Output of a DFT surrogate (not simulated directly):

ML-hybrid DFT (HSE06) run on SrCuTeF in #129, N dopant on a Te site (N_Te) (remark: further charges may be stable) finished: transition level above valence band (0/-1) = 0.52 eV
ML-DFT (r2SCAN) run on TlNb3O6 in P-62m finished: shear modulus = 43.0 GPa